Estimates, from a fitted model

For each compound: ML-estimated bulk modulus B [GPa]; ML-estimated mean atomic volume [Å³]; ML-estimated temperature of fusion [K]; ML-estimated enthalpy of formation [eV/atom]; ML-estimated total thermal conductivity [W/mK]
Cu2O6Sr3 | 114 13.65 1522 -2.08 2.5
Ba2C3 | 36.2 23.8 1439 -0.16 2.6
Fe3Si5Cl2 | 88 15.11 1177 -0.52 5.7
SnNF | 120 13.29 1406 -1.10 13
Ca5Dy3Co6Hg3 | 56 22.8 1024 -0.24 8
KOs2Se6 | 37.0 23.6 1135 -0.47 3.5
LaCr4Si12 | 144 14.01 1635 -0.31 5.5
K0.01Li2.99GaB2O6 | 65 9.68 1357 -2.55 4.4